Properties predicted by machine learning (not first-principles results):

Calculations on Ir₃PdCl₃Al (space group R3) with ML-DFT (r2SCAN) yield a plasma frequency of 1.3 eV.

With ML-DFT (r2SCAN), we obtain for Hg₁₂ZrHf₅Ba₃ (space group Cmcm) a plasma frequency of 2.2 eV.

Calculations on LuOs3C2 (space group P6/mmm) with ML-DFT (r2SCAN) yield a plasma frequency of 4.2 eV.

With ML-DFT (r2SCAN), we obtain for LaPd₃S₄ (space group Pm3̄n) a plasma frequency of 2.4 eV.

With ML-DFT (r2SCAN), we obtain for Zn₃La₄Ge (space group P4/mmm) a plasma frequency of 3.1 eV.

Calculations on Pd₅WAs₄ (space group P1) with ML-DFT (r2SCAN) yield a plasma frequency of 2.6 eV.

Calculations on K8La2MgNb (space group P2) with ML-DFT (r2SCAN) yield a plasma frequency of 1.6 eV.

Calculations on Rh₇Pd₂In₈Tm₂Ca₇ (space group Pmm2) with ML-DFT (r2SCAN) yield a plasma frequency of 3.1 eV.

Calculations on InPdCu₂O₄ (space group I4̄2m) with ML-DFT (r2SCAN) yield a plasma frequency of 1.6 eV.

Calculations on AgMn₅As₂ (space group Amm2) with ML-r2SCAN+rVV10 yield a plasma frequency of 2.1 eV.

Calculations on LaNi₂S₄ (space group Fd3̄m) with ML-DFT (r2SCAN) yield a plasma frequency of 1.7 eV.

With ML-DFT (r2SCAN), we obtain for Ga₅GeSr (space group P4/mmm) a plasma frequency of 6.7 eV.

With ML-r2SCAN+rVV10, we obtain for RbCo4Sb12 (space group Im-3) a plasma frequency of 1.9 eV.

Calculations on Pt₆WMo (space group P6̄m2) with ML-DFT (r2SCAN) yield a plasma frequency of 3.7 eV.

With ML-DFT (r2SCAN), we obtain for ZnAg₇Ba₂ (space group P4̄m2) a plasma frequency of 4.1 eV.

With ML-DFT (r2SCAN), we obtain for SrZn8Ir2 (space group C2/m) a plasma frequency of 4.1 eV.